* Ca3La2Y4Mg9 [P2/m]: ML-r2SCAN+rVV10 net magnetization 0.001 μ_B/atom
* PbBiVO5 [P-4m2]: ML-DFT (r2SCAN) energy separation to the next conduction band of the same spin 0.08 eV